Surrogate-model predictions

Cmcm YSi(111) on P-3m1 Pr2O3(0001) was studied in ML-estimated r2SCAN+rVV10 (remark: this method failed a lab check: work of separation), where its interfacial work of separation equals 1.28 J/m2.

Within ML-estimated r2SCAN+rVV10, orthorhombic MgTe2O5 (001) covered by TiSi2 (010) [Cmcm] (remark: this method failed a lab check: work of separation) is found to have an interfacial work of separation of 1.94 J/m2.

Within ML-estimated r2SCAN+rVV10, body-centered cubic Na (100) covered by orthorhombic Zr3AlN (001) is found to have an interfacial work of separation of 1.05 J/m2.

Ag(001) on LaGaO3(100) (orthorhombic perovskite structure) was studied in ML-estimated r2SCAN+rVV10 (remark: this method failed a lab check: a work of adhesion's change between two substrates), where its interfacial work of separation equals 0.92 J/m2.

Within ML-estimated r2SCAN+rVV10, HfO2 (010) [Pbca] covered by orthorhombic CdP2 (010) is found to have an interfacial work of separation of 0.71 J/m2.

tetragonal Cu2ZnSiTe4 (103) covered by orthorhombic MoP2 (010) was studied in ML-estimated r2SCAN+rVV10 (remark: this method failed a lab check: work of separation), where its interfacial work of separation equals 0.67 J/m2.

Within ML-estimated r2SCAN+rVV10, I4/mcm Pt3Ge(211) on P6/mmm LaGa2(10-11) is found to have an interfacial work of separation of 2.97 J/m2.

Ta (110)/OsB2 (210) was studied in ML-estimated r2SCAN+rVV10 (remark: this method has passed no lab check, and failed one on pairs that react), where its interfacial work of separation equals 5.02 J/m2.

Within ML-estimated r2SCAN+rVV10, monoclinic NbSb2 (10-1) covered by tetragonal Mo5Si3 (100) is found to have an interfacial work of separation of 2.53 J/m2.

Within ML-estimated r2SCAN+rVV10, γ-Ca2GeO4 (100) covered by Cu3Au-type NbIr3 (100) (remark: this method failed a lab check: work of separation) is found to have an interfacial work of separation of 1.24 J/m2.

Within ML-estimated r2SCAN+rVV10, rhombohedral InF3 (10-14) covered by cubic Laves phase LuIr2 (100) (remark: this method failed a lab check: work of separation) is found to have an interfacial work of separation of 3.55 J/m2.

Within ML-estimated r2SCAN+rVV10, Cu3Au-type VIr3 (110) covered by cubic YB12 (110) is found to have an interfacial work of separation of 4.5 J/m2.

Within ML-estimated r2SCAN+rVV10, rhombohedral BaGeF6 (01-12) covered by monoclinic Al2O3 (100) is found to have an interfacial work of separation of 0.58 J/m2.

cubic GaN (100) covered by orthorhombic RuAs2 (101) was studied in ML-estimated r2SCAN+rVV10, where its interfacial work of separation equals 3.06 J/m2.

Within ML-estimated r2SCAN+rVV10, monoclinic Ta2Te3 (20-1) covered by CsCl-type VTc (110) is found to have an interfacial work of separation of 1.68 J/m2.

L12 ScRh3 (110) covered by cubic ScAl3 (111) was studied in ML-estimated r2SCAN+rVV10, where its interfacial work of separation equals 4.47 J/m2.

Within ML-estimated r2SCAN+rVV10, orthorhombic Pd3B (010) covered by antifluorite Rh2P (110) is found to have an interfacial work of separation of 2.62 J/m2.

tetragonal Ba2ZnN2 (001) covered by cubic GaAs (110) was studied in ML-estimated r2SCAN+rVV10, where its interfacial work of separation equals 0.66 J/m2.

Fm-3m HoS(100) on P21212 Pd7Se4(010) was studied in ML-estimated r2SCAN+rVV10, where its interfacial work of separation equals 1.97 J/m2.

tetragonal YSi2 (001) covered by tetragonal ZrS (001) was studied in ML-estimated r2SCAN+rVV10, where its interfacial work of separation equals 0.57 J/m2.

high-temperature BaGeO3 (001) covered by α-GaF3 (11-20) was studied in ML-estimated r2SCAN+rVV10, where its interfacial work of separation equals 0.97 J/m2.

tetragonal Ba4Sb2O (001) covered by orthorhombic InGaN2 (010) [wurtzite (10-10)] was studied in ML-estimated r2SCAN+rVV10, where its interfacial work of separation equals 1.68 J/m2.

tetragonal Cu2ZnSnSe4 (100) covered by cubic AlAs (100) was studied in ML-estimated r2SCAN+rVV10, where its interfacial work of separation equals 2.23 J/m2.

trigonal GaPO4 (0001) covered by cubic TaIr3 (111) was studied in ML-estimated r2SCAN+rVV10 (remark: this method failed a lab check: work of separation), where its interfacial work of separation equals 2.18 J/m2.

α-W (111) covered by L12 ScRh3 (110) was studied in ML-estimated r2SCAN+rVV10, where its interfacial work of separation equals 5.93 J/m2.

Within ML-estimated r2SCAN+rVV10, Fm-3m LaBi(100) on F-43m ScAuSn(100) (remark: this method failed a lab check: work of separation) is found to have an interfacial work of separation of 1.76 J/m2.

Within ML-estimated r2SCAN+rVV10, trigonal BaZnO2 (01-12) covered by cubic SrMg (100) (remark: this method failed a lab check: work of separation) is found to have an interfacial work of separation of 1.21 J/m2.

orthorhombic RuSb2 (010) covered by body-centered cubic Mo (110) was studied in ML-estimated r2SCAN+rVV10 (remark: this method failed a lab check: work of separation), where its interfacial work of separation equals 2.96 J/m2.

face-centered cubic Au (110) covered by monoclinic Cu6Sn5 (001) was studied in ML-estimated r2SCAN+rVV10, where its interfacial work of separation equals 2.32 J/m2.

hexagonal Sc2O2S (0001) covered by full-Heusler Co2FeAl (111) was studied in ML-estimated r2SCAN+rVV10 (remark: this method failed a lab check: work of separation), where its interfacial work of separation equals 1.33 J/m2.

Within ML-estimated r2SCAN+rVV10, Be (0001)/SnO (001) (remark: this method failed a lab check: a work of adhesion's change between two substrates) is found to have an interfacial work of separation of 0.53 J/m2.

Within ML-estimated r2SCAN+rVV10, tetragonal BaNb4O6 (100) covered by face-centered cubic Ag (110) is found to have an interfacial work of separation of 1.83 J/m2.